Surrogate-model predictions

- Pm-3m LaZn(100) on Pnma PtGe(011): estimated r²SCAN+rVV10 work of separation 2.7 J/m²